Surrogate-model predictions for possibly hypothetical materials.

ML-r²SCAN+rVV10 run on BaCu2P2Se6 in P-1, (01-3) surface finished: surface energy = 0.33 J m⁻²
ML-DFT-r2SCAN run on Tl in the Pd matrix (T = 550 K) finished: grain-boundary segregation free energy ΔG_seg = -0.28 eV
ML-r²SCAN+rVV10 run on scandium indium oxide (ScInO3) in Pnma, (121)-oriented surface finished: ionisation energy = 6.63 eV
ML-r²SCAN+rVV10 with HSE06 band edges run on CuPd(110) on CaMoO4(001) (scheelite structure) finished: E_c − E_F at the interface = 0.84 eV